Estimates for ideal, clean interfaces

indium(110) [I4/mmm]/niobium phosphide (103) [I4₁md] by estimated r2SCAN+rVV10 -> work of separation 1.52 J/m²
iron platinum (100) [P4/mmm]/Ni₂In₃(011̄1) [P3̄m1] by estimated r2SCAN+rVV10 -> work of separation 3 J/m²
I4/mmm Ba2PbO4(001) on I41/amd YPO4(110) by estimated r2SCAN+rVV10 -> work of separation 0.65 J/m²
calcium bromide (110) [Pnnm]/cesium dichloroiodide (112̄0) [R3̄m] by estimated r2SCAN+rVV10 -> work of separation 0.32 J/m²
Pt₃Si(101̄) [C2/m]/scandium fluoride (110) [Pm3̄m] by estimated r2SCAN+rVV10 (remark: this method failed a lab check: work of separation) -> work of separation 0.69 J/m²
dicobalt silicide (101) [Pnma]/Ti₅Se₄(110) [I4/m] by estimated r2SCAN+rVV10 -> work of separation 2.43 J/m²
Gd₂BiO₂(001) [I4/mmm]/ZrMo₂(100) [Fd3̄m] by estimated r2SCAN+rVV10 -> work of separation 3.18 J/m²
Mo-terminated trimolybdenum silicide (110)/Pt₃Sn(111) interface by estimated r2SCAN+rVV10 (remark: this method has passed no lab check, and failed one on pairs that react) -> work of separation 3.96 J/m²
Ti₃B₄(001) [Immm]/IrGe₄(101̄0) [P3₁21] by estimated r2SCAN+rVV10 -> work of separation 2.93 J/m²
P-62m Pt2Ge(11-21) on I-4 Ti3Ge(101) by estimated r2SCAN+rVV10 -> work of separation 4.25 J/m²
Pnma ZrGe(110) on Fm-3m CaS(100) by estimated r2SCAN+rVV10 (remark: this method failed a lab check: work of separation) -> work of separation 0.74 J/m²
PtSb(101̄0) [P6₃/mmc]/Sr₂Ru₃O₁₀(100) [C2/m] by estimated r2SCAN+rVV10 -> work of separation 1.05 J/m²
cadmium(101̄0) [P6₃/mmc]/lanthanum oxysulfide (0001) [P3̄m1] by estimated r2SCAN+rVV10 (remark: this method failed a lab check: work of separation) -> work of separation 0.5 J/m²
hafnium digermanide (001) [Cmcm]/thorium mononitride (100) [Fm3̄m] by estimated r2SCAN+rVV10 -> work of separation 1.97 J/m²
molybdenum diboride (101̄1) [R3̄m]/lead telluride (100) [Fm3̄m] by estimated r2SCAN+rVV10 (remark: this method failed a lab check: work of separation) -> work of separation 1.87 J/m²
zinc oxide (112̄0) [P6₃mc]/strontium manganite (100) [Pm3̄m] by estimated r2SCAN+rVV10 -> work of separation 2.74 J/m²
YbIn(100) [Pm3̄m]/Ge₄As₂Te₇(0001) [R3̄m] by estimated r2SCAN+rVV10 (remark: this method failed a lab check: work of separation) -> work of separation 1.65 J/m²
Pm-3m VTc(111) on P4/nmm ZrS(001) by estimated r2SCAN+rVV10 -> work of separation 2.78 J/m²
platinum(100) [Fm3̄m]/PtGeSe(010) [Pca2₁] by estimated r2SCAN+rVV10 (remark: this method failed a lab check: work of separation) -> work of separation 2.3 J/m²
Au(001) on CaO(110) (rock salt structure) by estimated r2SCAN+rVV10 (remark: this method failed a lab check: a work of adhesion's change between two substrates) -> work of separation 1.31 J/m²
cadmium(0001) [P6₃/mmc]/MgMoN₂(0001) [P6₃/mmc] by estimated r2SCAN+rVV10 (remark: this method failed a lab check: work of separation) -> work of separation 1.45 J/m²
Im-3m Cr(111) on Pm-3n Mo3Ga(100) by estimated r2SCAN+rVV10 -> work of separation 4.68 J/m²
CsCuO(100) [Cmcm]/yttrium dititanate (100) [Fd3̄m] by estimated r2SCAN+rVV10 -> work of separation 0.99 J/m²
thulium oxysulfide (0001) [P3̄m1]/CsS(101) [Immm] by estimated r2SCAN+rVV10 -> work of separation 0.26 J/m²
dinickel silicide (100) [Pnma]/palladium monosilicide (011) [Pnma] by estimated r2SCAN+rVV10 -> work of separation 3.2 J/m²
lithium oxide (111)/CuAu(101) interface by estimated r2SCAN+rVV10 (remark: this method failed a lab check: a work of adhesion's change between two substrates) -> work of separation 0.68 J/m²
erbium antimonide (100) [Fm3̄m]/Cu₃Sn(021) [Pmmn] by estimated r2SCAN+rVV10 -> work of separation 1.42 J/m²
Pm-3m TiTc(110) on I41/amd Mo2N(100) by estimated r2SCAN+rVV10 -> work of separation 4.63 J/m²
tantalum diarsenide (201̄) [C2/m]/NbRu(101) [P4/mmm] by estimated r2SCAN+rVV10 -> work of separation 3.34 J/m²
HgCdO₂(100) [C2/m]/NaTlO₂(101̄4) [R3̄m] by estimated r2SCAN+rVV10 -> work of separation 1 J/m²
LuIr₂(111) [Fd3̄m]/Cu₃Au(111) [Pm3̄m] by estimated r2SCAN+rVV10 -> work of separation 3.67 J/m²
P4/nmm Ta2Se(001) on Fm-3m BaSe(100) by estimated r2SCAN+rVV10 (remark: this method failed a lab check: work of separation) -> work of separation 0.44 J/m²